These calculated values have been blurred a little, so none is exact.

The table lists the approximate r2SCAN binding energy Eb (P_N (q = 0) + Liᵢ (q = +1) → (P_N-Liᵢ) (q = +1), energy cost of separating the pair) for a complex of lithium at an interstitial site and phosphorus substituting for nitrogen in gallium nitride as 0.37 eV.
The table lists the approximate HSE06 + SOC conduction-band edge of InAs₀.₃₇₅P₀.₆₂₅ above that of In₀.₂₅Ga₀.₇₅As for the In₀.₂₅Ga₀.₇₅As–InAs₀.₃₇₅P₀.₆₂₅ heterointerface (substrate: GaAs₀.₅₆₂₅Sb₀.₄₃₇₅(001)) as 0.12 eV.
For the n-type barrier height for the cubic Ac(110)/monoclinic PaCl₅(110) interface (remark: this method failed a lab check: a barrier's change between two metals on one substrate), the approximate r²SCAN+rVV10 with HSE06 band edges value is about 0.41 eV.
Approximate r²SCAN with HSE06 band edges puts the n-type barrier height for Ta₅B₆/GaN(101̄0) (remark: this method failed its lab check) at 1.48 eV.
With the approximate r2SCAN functional, the E_mig along [0 1 0] for Ge migration by the interstitial mechanism in YF3 (Pnma, orthorhombic, charge 0) works out to 0.41 eV.
The approximate r2SCAN prediction for the lowest calculated energy vs. the NN pair (charge +2, separation 5.68 Å) of a complex of a substitutional phosphorus atom and a substitutional arsenic atom in germanium is about -0.46 eV.
Result for Al on Hf's site next to Y on Hf's site in monoclinic HfO2 (P21/c) (remark: the host may rearrange around Al_Hf–Y_Hf(0)), approximate r2SCAN level, (0/2-) CTL above the VBM: about 1.1 eV.
The approximate r2SCAN data give the energy of segregation to the interface from within GaAs for an interstitial fluorine atom at the interface of Al₀.₂₅Ga₀.₇₅As grown on (001)-oriented GaAs (1.56×10¹⁴ per cm²) as about -0.5 eV.
The segregation energy relative to the bulk obtained with approximate r²SCAN (VASP, relaxed, k points: 4, spin orbit: False) for the indium dopant replacing silicon at site 1 of atomic plane 5 (coordinated by 4 Si) at the interface between silicon and amorphous Ni₀.₅₀Si₀.₅₀, sample 4 is -0.16 eV.
Using approximate r2SCAN, we find that the ΔEm for 3D migration for Ge migration by the interstitial mechanism in BAs (F-43m, zinc-blende, charge +2) (remark: In r2SCAN a form with the displaced host atom further from the guest, or the host further rearranged, lies up to 0.7 eV below the lowest compact form) is about 1.83 eV.
Question: For the ZnTe–In₀.₈₇₅Al₀.₁₂₅As heterointerface (substrate: ZnTe(110)), what is the valence-band edge of ZnTe above that of In₀.₈₇₅Al₀.₁₂₅As in approximate HSE06 + SOC? Answer: 0.08 eV.
Evaluating the vacancy formation energy for diffusion of the Ti_Cu-Vac_Cu complex in copper with approximate r2SCAN gives about 1.5 eV.
The approximate r2SCAN result for the Gibbs energy of GB segregation of C in Pd at 900 K is 0.08 eV.
Going by approximate HSE06, the shift in band alignment of GaP with respect to silicon for Mg_Si at the GaP/Si(001) heterointerface (1.69×10¹⁴ per cm²) should be about 0.47 eV.
Approximate r²SCAN with HSE06 band edges p-type barrier height for ScGe/AlGaN₂(101̄0) (remark: this method failed its lab check): 3.11 eV.
Density functional theory with approximate HSE06 puts the binding energy Eb (neutral defects, energy cost of separating the pair) for a complex of hydrogen at an interstitial site and magnesium substituting for titanium in anatase (titanium dioxide) at 3.09 eV.
Our approximate HSE06 estimate of the metastable (1-/2-) CTL below the CBM for a complex of arsenic substituting for silicon and arsenic substituting for silicon in α-quartz silica (P3₂21, no. 154) (remark: the host may rearrange around As_Si–As_Si(-2)) is 2.53 eV.
